Machine-learning estimates, not calculations

| Compound | Symmetry | Case | Method | Remark | Result |
|---|---|---|---|---|---|
| bixbyite In2O3 | Ia-3 | Mo_In-V_O complex | ML-predicted HSE06 | shallow levels aren't counted | location of ε(+4/+3) above the valence band edge 1.62 eV |
| low quartz (SiO2) | - | Fe on the Si sublattice in the first coordination shell of one C atom in place of a host O atom | ML-predicted HSE06 | shallow levels aren't counted | ε(+1/0) − E_V 3.63 eV |
| zinc-blende GaSb | F-43m | N_Sb substitutional defect as a nearest neighbour of an empty Sb lattice site | ML-HSE06 | shallow levels aren't counted | energy of the +1/-1 transition above the valence band top 0.36 eV |
| zinc-blende SiC | - | substitutional Sn on the Si sublattice beside B substituting for Si | surrogate HSE06 | shallow levels aren't counted | ε(0/-1) referenced to the valence band edge 0.48 eV |
| zinc-blende GaAs | F-43m | interstitial F immediately neighbouring one C atom in place of a host As atom | surrogate HSE06 | shallow levels aren't counted | 0/-2 thermodynamic level (from VBM) 0.76 eV |
| diamond cubic Si | - | Mg on Si's site next to S on Si's site | estimated HSE06 | shallow levels aren't counted | location of ε(+1/0) above the valence band edge 0.07 eV |
| monoclinic HfO2 | - | Cu atom at an interstitial site next to interstitial Ni | surrogate HSE06 | shallow levels aren't counted | position of the +4/+3 level above the VBM 1.68 eV |
| hafnon, HfSiO4 | - | As on Hf's site next to interstitial Cl | ML-HSE06 | shallow levels aren't counted | transition level above valence band (+1/0) 2.81 eV |
| zircon, ZrSiO4 | - | Mo_Zr substitutional defect and the La-on-Si substitution side by side | surrogate HSE06 | shallow levels aren't counted | transition level above valence band (+2/+1) 0.68 eV |
| alpha-SnO | P4/nmm | Sc occupying one Sn site directly beside Ga substituting for O | ML-estimated HSE06 | shallow levels aren't counted | ε(+2/0) referenced to the valence band edge 0.6 eV |
| β-Ga2O3 | C2/m | Ti_Ga-F_i pair | ML-HSE06 | shallow levels aren't counted | energy of the 0/-1 transition above the valence band top 4.05 eV |
| Hf0.5Zr0.5O2 in hafnia's polar orthorhombic form, with Hf and Zr in alternate (001) planes | - | Sr_Hf-Zr_i pair | ML-predicted HSE06 | shallow levels aren't counted | -3/-4 charge-state transition energy above the VBM 5.45 eV |
| quartz-type GeO2 | - | Mo atom occupying a Ge site beside Al on the Ge site | ML-HSE06 | shallow levels aren't counted | thermodynamic charge transition level (0/-1) from the valence band 4.01 eV |
| beta-Si3N4 | - | Sc-on-Si substitution with one Fe atom in an interstitial position as its nearest neighbour | ML-HSE06 | shallow levels aren't counted | E(+2/+1) − E_VBM 0.48 eV |
| bulk 2H-WSe2 | - | N_Se substitution next to P replacing a Se atom | estimated HSE06 | shallow levels aren't counted | transition level above valence band (+1/0) 0.07 eV |
| C-type Sc2O3 | - | complex of the B_Sc substitutional defect and substitutional Mn on the Sc site at nearest-neighbour separation | surrogate HSE06 | shallow levels aren't counted | E(+2/+1) − E_VBM 1.02 eV |
| hexagonal La2O3 | - | nearest-neighbour configuration of As on the O sublattice and S at a site normally held by O | ML-HSE06 | shallow levels aren't counted | ε(-1/-2) − E_V 5.3 eV |
| diamond-cubic Ge | Fd-3m | Ru at a site normally held by Ge and Te on the Ge sublattice on neighbouring sites | ML-predicted HSE06 | shallow levels aren't counted | +1/0 level relative to the VBM 0.67 eV |
| α-Al2O3 | - | 1NN complex of Ba on the Al sublattice with Ti occupying one Al site | ML-estimated HSE06 | shallow levels aren't counted | ε(-1/-2) referenced to the valence band edge 6.72 eV |
| bixbyite Y2O3 | - | nearest-neighbor pair of a missing O atom and substitutional Cl on the O sublattice | ML-predicted HSE06 | shallow levels aren't counted | transition level above valence band (+2/+1) 3.97 eV |
| rutile SnO2 | - | Mg replacing a Sn atom next to interstitial H | ML-HSE06 | shallow levels aren't counted | transition level above valence band (+1/0) 0.65 eV |
| monoclinic ZrO2 | P21/c | C at an O site paired with a Se atom occupying an O site | estimated HSE06 | shallow levels aren't counted | E(+8/+6) − E_VBM 0.71 eV |
| wurtzite ZnO | - | Ga at an O site paired with P on the O site | ML-estimated HSE06 | shallow levels aren't counted | thermodynamic 0/-2 level above the valence band 2.43 eV |
| wurtzite AlN | - | single Fe atom replacing Al with the Mn interstitial as its nearest neighbour | ML-HSE06 | shallow levels aren't counted | ε(+3/+2) above the valence band maximum 0.5 eV |
| InGaZnO4 | P2/m | La atom occupying a Ga site next to Zn in place of one Ga atom, an ordered alloy | estimated HSE06 | shallow levels aren't counted | ε(+1/0) above the valence band maximum 0.4 eV |
| zinc-blende AlAs | F-43m | N on As's site next to a vacancy of Al | ML-estimated HSE06 | shallow levels aren't counted | transition level above valence band (-1/-2) 1 eV |
| zinc-blende GaP | F-43m | Cl_P-Cl_i pair | ML-predicted HSE06 | shallow levels aren't counted | thermodynamic +3/+1 level above the valence band 0.15 eV |
| wurtzite GaN | P63mc | Cu on the Ga site paired with O in place of one N atom | ML-predicted HSE06 | shallow levels aren't counted | thermodynamic +1/0 level above the valence band 0.07 eV |
| 2H-MoS2 | P63/mmc | one F atom in place of a host S atom as a nearest neighbour of the Al-on-Mo substitution | estimated HSE06 | shallow levels aren't counted | transition level above valence band (0/-1) 0 eV |
| anatase TiO2 | I41/amd | B on Ti's site next to C on Ti's site | surrogate HSE06 | shallow levels aren't counted | transition level above valence band (+2/+1) 0.71 eV |
| zinc-blende CdTe | F-43m | F atom at an interstitial site next to a Te_i interstitial | ML-HSE06 | shallow levels aren't counted | thermodynamic charge transition level (+1/0) from the valence band 0.44 eV |
| SiGe, ordered as zinc blende (the real alloy is random) | - | Ag_Ge substitution paired with N replacing a Si atom | estimated HSE06 | shallow levels aren't counted | +1/0 charge-state transition energy above the VBM 0.01 eV |